A fitted model's guesses for materials that may not exist (not calculations).

At the ML-r²SCAN level, Au$_2$LaZn$_2$ (space group C2/m, No. 12) shows a formation enthalpy of -0.59 eV atom⁻¹.
At the ML-HSE06 level, Be4Al6O13 (space group P3) shows a formation enthalpy of -3.00 eV atom⁻¹.
According to ML-r²SCAN+rVV10, SrNi(CBr)$_4$·5H$_2$O (space group C2/m, No. 12) has a formation enthalpy of -0.87 eV atom⁻¹.
According to ML-r²SCAN, Au$_4$GaMg$_2$ (space group C2/m, No. 12) has a formation enthalpy of -0.37 eV atom⁻¹.
At the ML-r²SCAN+U level, Ag$_{10}$Hg$_6$O$_{33}$Pt$_3$V$_6$ (space group C2/m, No. 12) shows a formation enthalpy of -1.16 eV atom⁻¹.
According to ML-r²SCAN, SrCaMnSi2Ni (space group P-3m1) has a formation enthalpy of -0.49 eV atom⁻¹.
At the ML-r²SCAN+rVV10 level, ClGeH (space group R3m, No. 160) shows a formation enthalpy of -0.41 eV atom⁻¹.
At the ML-r²SCAN level, GaNi$_2$Pb (space group Pbcm, No. 57) shows a formation enthalpy of -0.13 eV atom⁻¹.
According to ML-PBEsol, Ga$_8$Pd$_2$PtY$_4$Zn (space group P$\bar{6}$m2, No. 187) has a formation enthalpy of -0.78 eV atom⁻¹.
According to ML-r²SCAN+rVV10, Se$_{21}$Ta$_8$Te$_7$Zr$_4$ (space group P2/m, No. 10) has a formation enthalpy of -0.94 eV atom⁻¹.
According to ML-r²SCAN, GeK$_2$O$_{12}$Te$_3$ (space group Aem2, No. 39) has a formation enthalpy of -1.42 eV atom⁻¹.
At the ML-r²SCAN level, AgSi$_4$Ti$_3$Y (space group I4$_1$/amd, No. 141) shows a formation enthalpy of -0.65 eV atom⁻¹.